Task: estimate the ML-r2SCAN+rVV10 result for glassy Bi₂₂B₃₂Te₅S₄₁ (at.%) (remark: a learned potential made the glass).
Answer: density 4.48 g/cm³

Task: estimate the ML-DFT-PBEsol result for CuNi₂Y₆ in #71.
Answer: resistivity at 300 K 204 μΩ cm

Task: estimate the ML-DFT-r2SCAN result for the Ba₂F₂Mg₅O₂₂Si₈ (100) surface in #12.
Answer: surface energy 0.98 J/m²

Task: estimate the ML-HSE06 + SOC result for the InAs₀.₄₃₇₅P₀.₅₆₂₅/Cd₀.₈₇₅Mg₀.₁₂₅S₀.₆₂₅Se₀.₃₇₅ interface, pseudomorphic on InP(001) (remark: this method failed a lab check).
Answer: hole barrier from the first layer into the second 1.01 eV